Approximate values from a learned model for real and hypothetical materials (not calculations)

ML-HSE06+D3 gives TlScTe2 in P312, trigonal a predicted electronic band gap of 0.6 eV. ML-HSE06+D3 gives Be5Zn5Ge10P8N12 in Pc, monoclinic a predicted electronic band gap of 2.3 eV. ML-HSE06 gives Zr4PdO3F14 in P21 a predicted electronic band gap of 3.2 eV. ML-GW (G0W0 from HSE06) predicts that Cs2Au2MgSi2 in C2/m, monoclinic has a predicted electronic band gap of 1.4 eV. ML-HSEsol gives Na4Zn7Sn6Sb10 in R3c, rhombohedral a predicted electronic band gap of 0.5 eV. ML-GW (G0W0 from HSE06) predicts that BaSrNiO3 in Immm has a predicted electronic band gap of 2.7 eV. ML-DD-RSH-CAM with spin-orbit coupling predicts that Cu5FeSc6O13 in P3m1, trigonal has a predicted electronic band gap of 3.2 eV. ML-HSE06 predicts that Zr10Ti3Ge2O30 in P1, triclinic has a predicted electronic band gap of 4.7 eV.